Machine-learning estimates, not calculations

ML-predicted r²SCAN+rVV10 run on Ni3Sn4(001) [C2/m]/SrNb4O6(001) [P4/mmm] interface finished: work of separation = 1.12 J/m²
ML-predicted r²SCAN+rVV10 run on MnIr(110) [P4/mmm]/LiF(100) [Fm-3m] interface (remark: this method failed a lab check: work of separation) finished: work of separation = 0.52 J/m²
ML-predicted r²SCAN+rVV10 run on RuAl(110)/KBr(110) stack (remark: this method failed a lab check: a work of adhesion's change between two substrates) finished: work of separation = 0.51 J/m²
ML-predicted r²SCAN+rVV10 run on ScRh3(111) [Pm-3m]/TaIr3(100) [Pm-3m] interface finished: work of separation = 5.31 J/m²
ML-predicted r²SCAN+rVV10 run on NiAl(110)/Mg-terminated MgB2(0001) stack (remark: this method has passed no lab check, and failed one on pairs that react) finished: work of separation = 2.56 J/m²
ML-predicted r²SCAN+rVV10 run on Pm-3m TiRu(111) on Cmcm AgCuS(001) (remark: this method failed a lab check: work of separation) finished: work of separation = 3.22 J/m²
ML-predicted r²SCAN+rVV10 run on P21/c LaVO4(010) on P-3m1 Pr2O3(0001) finished: work of separation = 1.1 J/m²
ML-predicted r²SCAN+rVV10 run on Pnma YF3(101) on P-3m1 Nd2O2S(0001) finished: work of separation = 1.08 J/m²
ML-predicted r²SCAN+rVV10 run on P21212 Pd7Se4(110) on R-3 Ba2BiSbO6(10-11) (remark: this method failed a lab check: work of separation) finished: work of separation = 0.96 J/m²
ML-predicted r²SCAN+rVV10 run on ScAs(100) [Fm-3m]/ZnO(11-20) [P6_3mc] interface (remark: this method failed a lab check: work of separation) finished: work of separation = 2.39 J/m²
ML-predicted r²SCAN+rVV10 run on NdGaO3(001) [Pnma]/MoO3(100) [Pnma] interface finished: work of separation = 0.83 J/m²
ML-predicted r²SCAN+rVV10 run on Sr(001)/WSi2(101) stack (remark: this method has passed no lab check, and failed one on pairs that react) finished: work of separation = 2.16 J/m²
ML-predicted r²SCAN+rVV10 run on NdSe(100) [Fm-3m]/Ba2SnO4(001) [I4/mmm] interface (remark: this method failed a lab check: work of separation) finished: work of separation = 1.23 J/m²
ML-predicted r²SCAN+rVV10 run on CaHBr(001) [P4/nmm]/Cu2S(101) [P4_32_12] interface finished: work of separation = 0.28 J/m²
ML-predicted r²SCAN+rVV10 run on P-43m Cu3TaTe4(110) on F-43m BAs(110) finished: work of separation = 0.74 J/m²
ML-predicted r²SCAN+rVV10 run on P42/mnm GeO2(110) on Pnma SrH2(011) finished: work of separation = 1.69 J/m²
ML-predicted r²SCAN+rVV10 run on CdSe(100) [F-43m]/HfPdSn(100) [F-43m] interface finished: work of separation = 1.9 J/m²
ML-predicted r²SCAN+rVV10 run on SmSF(001) [P4/nmm]/Bi2SiO5(100) [Cmc2_1] interface finished: work of separation = 1.13 J/m²
ML-predicted r²SCAN+rVV10 run on GaAs(100) [F-43m]/BeTe(100) [F-43m] interface finished: work of separation = 1.54 J/m²
ML-predicted r²SCAN+rVV10 run on Pd2Ge(11-21) [P-62m]/RuAl(100) [Pm-3m] interface finished: work of separation = 4.13 J/m²
ML-predicted r²SCAN+rVV10 run on CrCl3(0001) [R-3]/NaRhO2(0001) [R-3m] interface finished: work of separation = 0.47 J/m²
ML-predicted r²SCAN+rVV10 run on Fm-3m YSb(100) on Fm-3m Rh(100) finished: work of separation = 3.01 J/m²
ML-predicted r²SCAN+rVV10 run on Pna21 MgSiN2(010) on R-3 MgTiO3(01-12) finished: work of separation = 3.29 J/m²
ML-predicted r²SCAN+rVV10 run on P-6m2 MoC(11-20) on R-3m Bi(01-12) finished: work of separation = 1.86 J/m²
ML-predicted r²SCAN+rVV10 run on AlB2(0001) [P6/mmm]/Co(111) [Fm-3m] interface finished: work of separation = 4.38 J/m²
ML-predicted r²SCAN+rVV10 run on Sn(110) [I4_1/amd]/ZrIr3(111) [Pm-3m] interface finished: work of separation = 3.21 J/m²
ML-predicted r²SCAN+rVV10 run on YRh2(111) [Fd-3m]/ErMg(110) [Pm-3m] interface finished: work of separation = 2.97 J/m²
ML-predicted r²SCAN+rVV10 run on NbGe2(10-11) [P6_222]/YB4(100) [P4/mbm] interface finished: work of separation = 2.13 J/m²
ML-predicted r²SCAN+rVV10 run on CoPt(101) [P4/mmm]/YN(100) [Fm-3m] interface (remark: this method failed a lab check: work of separation) finished: work of separation = 1.61 J/m²
ML-predicted r²SCAN+rVV10 run on P4/mmm FeNi(001) on Fd-3m C(111) (remark: this method failed a lab check: work of separation) finished: work of separation = 4.92 J/m²
ML-predicted r²SCAN+rVV10 run on Fm-3m Rh(100) on Pmmn RuB2(110) finished: work of separation = 4.97 J/m²
ML-predicted r²SCAN+rVV10 run on Ta(110)/RuSi(110) stack (remark: this method has passed no lab check, and failed one on pairs that react) finished: work of separation = 4.56 J/m²